Estimated by a model fitted to DFT

Formula, Functional, Remark, Work of separation [J/m²]
W-terminated W2B(001) covered by Ni(001), ML-r²SCAN+rVV10, "this method has passed no lab check, and failed one on pairs that react", 5.29
P63/mmc Ta2AlC(0001) on F-43m BN(111)B, ML-r²SCAN+rVV10, this method failed a lab check: work of separation, 3.43
hexagonal ZnS(10-10) on a Li3N(11-20) substrate, ML-r²SCAN+rVV10, -, 1.54
P21/c As2S3(010) on Pna21 BiInO3(010), ML-r²SCAN+rVV10, -, 0.55
Im-3m Mo(100) on P21/m MoTe2(001), ML-r²SCAN+rVV10, -, 2.13
Ir(100) on a HfMo2(111) substrate, ML-r²SCAN+rVV10, -, 6.74
Fm-3m Ca(100) on P42/mnm IrO2(110), ML-r²SCAN+rVV10, -, 3.86
P63/mmc NiSb(0001) on Pnma NiGe(101), ML-r²SCAN+rVV10, -, 3.22
Co2FeAl(111) on a PdGe(111) substrate, ML-r²SCAN+rVV10, -, 3.56
LiPb(01-12) on a GeF2(101) substrate, ML-r²SCAN+rVV10, this method failed a lab check: work of separation, 0.59
SrZn2P2(0001) on a CdBr2(0001) substrate, ML-r²SCAN+rVV10, -, 0.37
t-ZrO2(001) on a Sr2TiO4(001) substrate, ML-r²SCAN+rVV10, -, 0.55
P63/mmc PtSn(10-11) on Pm-3m LiTl(100), ML-r²SCAN+rVV10, -, 2.15
IrF3(10-11) on an AlF3(01-12) substrate, ML-r²SCAN+rVV10, -, 0.32
Fddd TiSi2(001) on R-3m KTbS2(0001), ML-r²SCAN+rVV10, this method failed a lab check: work of separation, 0.3
CuAu(001) on an Ir2P(100) substrate, ML-r²SCAN+rVV10, -, 4.29